Rough figures, taken from calculations and perturbed at random

{"formula": "SiGe", "sg": "F-43m", "case": "F migration by the interstitial mechanism, ordered zinc-blende, charge +1", "xc": "approximate DFT-r2SCAN", "remark": "At the lowest form or the saddle a carrier is only weakly bound, and spreads over much of the supercell", "migration barrier for 3D percolation [eV]": 0.82}
{"formula": "2H-WSe2", "case": "H interstitial paired with a vacancy on the Se sublattice (H(i)–V(Se))", "xc": "approximate DFT-HSE06", "ε(-/0) − Ev [eV]": 1.49}
{"formula": "bixbyite In2O3", "sg": "Ia-3", "case": "H interstitial paired with a Ga-for-In substitution (H(i)–Ga(In))", "xc": "approximate DFT-HSE06", "pairing energy for neutral pair from neutral constituents (energy released on pairing) [eV]": 0.05}
{"formula": "alpha-Al2O3", "sg": "R-3c", "case": "H interstitial paired with a C-for-O substitution (H(i)–C(O))", "xc": "approximate DFT-HSE06", "pairing energy for C(O) (q = -1) + H(i) (q = +1) ⇌ (C(O)–H(i)) (q = 0) (energy released on pairing) [eV]": 2.68}
{"formula": "InP", "case": "P antisite on the In site paired with a C-for-P substitution (PIn–CP)", "xc": "approximate DFT-HSE06", "pairing energy for C(P) (q = -1) + P(In) (q = +2) ⇌ (C(P)–P(In)) (q = +1) (energy released on pairing) [eV]": 0.71}
{"formula": "monoclinic HfO2", "case": "Sn-for-Hf substitution paired with a La-for-Hf substitution (SnHf–LaHf)", "xc": "approximate DFT-HSE06", "remark": "the host may rearrange around La_Hf–Sn_Hf(+1)", "ε(0/+) − Ev [eV]": 0.14}
{"formula": "rhombohedral LaAlO3", "case": "Hf-for-Al substitution paired with a Hf-for-Al substitution (HfAl–HfAl)", "xc": "approximate DFT-HSE06", "pairing energy for Hf(Al) (q = +1) + Hf(Al) (q = +1) ⇌ (Hf(Al)–Hf(Al)) (q = +2) (energy released on pairing) [eV]": -0.45}
{"formula": "AlN", "case": "Si-for-Al substitution paired with a S-for-N substitution (SiAl–SN)", "xc": "approximate DFT-HSE06", "pairing energy for S(N) (q = 0) + Si(Al) (q = +1) + e⁻ ⇌ (S(N)–Si(Al)) (q = 0) (energy released on pairing) [eV]": 1.48}
{"formula": "C", "sg": "Fd-3m", "case": "O on C's site next to S on C's site", "xc": "approximate DFT-HSE06", "pairing energy for O(C) (q = 0) + S(C) (q = +1) ⇌ (O(C)–S(C)) (q = +1) (energy released on pairing) [eV]": 3.94}
{"formula": "anatase (TiO2)", "case": "Y-for-Ti substitution paired with a N-for-O substitution (YTi–NO)", "xc": "approximate DFT-HSE06", "remark": "N_O–Y_Ti(+4) has rearranged away from the named sites; N_O–Y_Ti(+4) may not be converged; the host may rearrange around N_O–Y_Ti(+4)", "pairing energy for N(O) (q = +5) + Y(Ti) (q = -1) ⇌ (N(O)–Y(Ti)) (q = +4) (energy released on pairing) [eV]": 0.49}
{"formula": "beta-Ga2O3", "sg": "C2/m", "case": "S on O's site next to a vacancy of Ga", "xc": "approximate DFT-HSE06", "remark": "S_O–v_Ga can rearrange into a lower defect; v_Ga can rearrange into a lower defect", "pairing energy for S(O) (q = 0) + V(Ga) (q = -1) ⇌ (S(O)–V(Ga)) (q = -1) (energy released on pairing) [eV]": 2.33}
{"formula": "monoclinic ZrO2", "sg": "P21/c", "case": "Cl on O's site next to La on Zr's site", "xc": "approximate DFT-HSE06", "pairing energy for neutral pair from neutral constituents (energy released on pairing) [eV]": 4.54}